Approximate values from a learned model for possibly hypothetical materials

crystal, space group, method, result
hexagonal Mg2MnAl3, "P63/mmc, No. 194", ML-r²SCAN, density 3.0 g/cm^3
tetragonal Ca10TiNiRu6, "I4/mcm, No. 140", ML-r²SCAN, absorptive part of the interband relative permittivity at 0.75 eV 29